Machine-learning estimates, not calculations

monoclinic HfO₂ (space group P2₁/c), (Vac_Hf–Vac_Hf) defect complex / ML-estimated HSE06 hybrid DFT / binding energy (positive if they attract) (between neutral defects): 1.13 eV
InGaZnO₄ (space group P2/m), (Y_In–La_In) defect complex, atomically ordered alloy / estimated HSE06 hybrid DFT / binding energy (positive if they attract) (La_In(+1) + Y_In(0) → La_In–Y_In(+1)): 0.12 eV
zinc-blende GaAs (space group F4̄3m), (W_Ga–Sn_Ga) defect complex / surrogate HSE06 hybrid DFT / binding energy (positive if they attract) (Sn_Ga(+1) + W_Ga(0) → Sn_Ga–W_Ga(+1)): 0.05 eV
ceria (CeO2) (space group Fm-3m), Sc on Ce's site next to Si on Ce's site / surrogate HSE06 hybrid DFT / binding energy (positive if they attract) (Sc_Ce(+1) + Si_Ce(+1) → Sc_Ce–Si_Ce(+2)): 0.65 eV
monoclinic ZrO₂ (space group P2₁/c), (W_Zr–Mo_Zr) defect complex / estimated HSE06 hybrid DFT / binding energy (positive if they attract) (Mo_Zr(-1) + W_Zr(-1) → Mo_Zr–W_Zr(-2)): 0.05 eV
periclase (MgO), (Niᵢ–Na_Mg) defect complex / estimated HSE06 hybrid DFT / binding energy (positive if they attract) (Fermi level at the valence band's top): 1.32 eV
zircon-type HfSiO₄, (Y_Hf–Ag_Hf) defect complex / ML-estimated HSE06 hybrid DFT / binding energy (positive if they attract) (Ag_Hf(-2) + Y_Hf(-1) → Ag_Hf–Y_Hf(-3)): -0.43 eV
C-type Y₂O₃, (Vac_Y–Ga_Y) defect complex / ML-HSE06 hybrid DFT / binding energy (positive if they attract) (Ga_Y(0) + v_Y(-1) → Ga_Y–v_Y(-1)): 1.03 eV
diamond cubic Si, (Mnᵢ–Zr_Si) defect complex / ML-estimated HSE06 hybrid DFT / binding energy (positive if they attract) (Zr_Si(0) + Mn_i(0) → Zr_Si–Mn_i(0)): 0.39 eV
diamond (C), (Oᵢ–Te_C) defect complex / ML-predicted HSE06 hybrid DFT / binding energy (positive if they attract) (Te_C(+2) + O_i(0) → Te_C–O_i(+2)): 0.45 eV
HfZrO₄ (space group Pc), (Si_O–Sc_Hf) defect complex, atomically ordered alloy / ML-HSE06 hybrid DFT / binding energy (positive if they attract) (Sc_Hf(-1) + Si_O(+2) → Sc_Hf–Si_O(+1)): 1 eV
sinoite (Si₂N₂O), (C_O–As_N) defect complex / ML-estimated HSE06 hybrid DFT / binding energy (positive if they attract) (As_N(+1) + C_O(+1) → As_N–C_O(+2)): 1.49 eV
wurtzite GaN, (Clᵢ–Ca_Ga) defect complex / surrogate HSE06 hybrid DFT / binding energy (positive if they attract) (Ca_Ga(-1) + Cl_i(-1) → Ca_Ga–Cl_i(-2)): 0.24 eV
w-AlN, (Oᵢ–Mn_Al) defect complex / estimated HSE06 hybrid DFT / binding energy (positive if they attract) (Mn_Al(-1) + O_i(-2) → Mn_Al–O_i(-3)): -0.75 eV
tetragonal SnO, (Ti_Sn–Cu_Sn) defect complex / ML-predicted HSE06 hybrid DFT / binding energy (positive if they attract) (Cu_Sn(-1) + Ti_Sn(0) → Cu_Sn–Ti_Sn(-1)): 0.04 eV
ZB InP, (Coᵢ–Se_P) defect complex / estimated HSE06 hybrid DFT / binding energy (positive if they attract) (between neutral defects): -0.36 eV